ML estimates for real and hypothetical materials:

We ran ML-hybrid DFT (HSE06) on Cu2 Mn1 O4 Sb1 (space group P3̄m1) and found that its predicted energy gap is 0.1 eV.